Neural-network predictions for real and hypothetical materials (not first-principles results)

Li2InGaO4 in P-3m1 was studied in ML-r²SCAN, where its mean lattice thermal conductivity with one isotope of each element at 300 K by the Boltzmann equation in r2SCAN equals 7.3 W/(m K). Within ML-r²SCAN, CsVOF4 in P2 (for T = 300 K) is found to have an isotopically pure lattice thermal conductivity of 0.64 W/(m K). Cs4Hg3ZnIn2Y2Te12 in C2/c (temperature: 300) was studied in ML-r²SCAN, where its mean lattice thermal conductivity with one isotope of each element at 300 K by the Boltzmann equation in r2SCAN equals 0.274 W/(m K). Within ML-r²SCAN, NaMg2AlSe4 in Pmn21 (for T = 300 K) is found to have an isotopically pure lattice thermal conductivity of 3.7 W/(m K). BiGaO3 in Pnma (for T = 300 K) was studied in ML-r²SCAN, where its isotopically pure lattice thermal conductivity equals 2.66 W/(m K). Within ML-r²SCAN, YAsO4 in R-3m is found to have a mean lattice thermal conductivity with one isotope of each element at 300 K by the Boltzmann equation in r2SCAN of 9.9 W/(m K). Sr2FeGaSe5 in Cmc21 (for T = 300 K) was studied in ML-r2SCAN+U, where its isotopically pure lattice thermal conductivity equals 1.21 W/(m K). Within ML-r²SCAN, AlTl2BiAsPS2 in C2/c is found to have a mean lattice thermal conductivity with one isotope of each element at 300 K by the Boltzmann equation in r2SCAN of 0.60 W/(m K). Within ML-r²SCAN, Ag2MgSnTe4 in Pna21 (temperature: 300) is found to have a mean lattice thermal conductivity with one isotope of each element at 300 K by the Boltzmann equation in r2SCAN of 0.89 W/(m K). Rh4Zr3Te4 in I-42m was studied in ML-r2SCAN+rVV10, where its mean lattice thermal conductivity with one isotope of each element at 300 K by the Boltzmann equation in r2SCAN equals 8.9 W/(m K). Mg2Sc3ZnAg3Te9 in I-42d (temperature: 300) was studied in ML-r2SCAN+rVV10, where its mean lattice thermal conductivity with one isotope of each element at 300 K by the Boltzmann equation in r2SCAN equals 0.85 W/(m K). Within ML-r²SCAN, SmAgUO5 in P212121 (for T = 300 K) is found to have an isotopically pure lattice thermal conductivity of 1.43 W/(m K). Within ML-r²SCAN, Be35PdO36 in Cm (for T = 300 K) is found to have an isotopically pure lattice thermal conductivity of 56 W/(m K). Ag3SbO3 in P213 (for T = 300 K) was studied in ML-r2SCAN+rVV10, where its isotopically pure lattice thermal conductivity equals 0.72 W/(m K). Al4In6As2Se5S3 in R3m was studied in ML-r2SCAN+rVV10, where its mean lattice thermal conductivity with one isotope of each element at 300 K by the Boltzmann equation in r2SCAN equals 7.1 W/(m K). Within ML-r2SCAN+rVV10, LiGe3BiTe5 in P2 is found to have a mean lattice thermal conductivity with one isotope of each element at 300 K by the Boltzmann equation in r2SCAN of 0.79 W/(m K). Mg3Al2Zn3Fe2O12 in C2/m was studied in ML-r²SCAN, where its mean lattice thermal conductivity with one isotope of each element at 300 K by the Boltzmann equation in r2SCAN equals 18.2 W/(m K). Within ML-r2SCAN+rVV10, Ca4Po3O in P2/c (for T = 300 K) is found to have an isotopically pure lattice thermal conductivity of 1.61 W/(m K). Y3Fe3Cr2O12 in Ia-3d (for T = 300 K) was studied in ML-r2SCAN+U, where its isotopically pure lattice thermal conductivity equals 7.2 W/(m K). Within ML-r²SCAN, CuBe2BSe4 in Pmn21 (temperature: 300) is found to have a mean lattice thermal conductivity with one isotope of each element at 300 K by the Boltzmann equation in r2SCAN of 15.3 W/(m K). Within ML-r2SCAN+rVV10, PrIn7Se20 in Cm (for T = 300 K) is found to have an isotopically pure lattice thermal conductivity of 0.92 W/(m K). K4ScNp3S8 in R-3m (for T = 300 K) was studied in ML-r2SCAN+rVV10, where its isotopically pure lattice thermal conductivity equals 3.5 W/(m K). Within ML-r2SCAN+U, Ba2Zn2CoO8 in P-1 (for T = 300 K) is found to have an isotopically pure lattice thermal conductivity of 2.75 W/(m K). Within ML-r2SCAN+rVV10, BeSiAsP in Pmm2 (temperature: 300) is found to have a mean lattice thermal conductivity with one isotope of each element at 300 K by the Boltzmann equation in r2SCAN of 129 W/(m K).